Machine-learning estimates, not calculations

ML-predicted r2SCAN gives arsenic migration by the interstitial mechanism in SiC (P63mc) (4H, charge -1) a migration barrier of 1.61 eV.